{"formula": "Cs₃BiTe₃(100) slab", "sg": "P2₁3, #198", "case": "from the bulk band edges", "xc": "ML-HSE06", "ionisation energy [eV]": 4.22}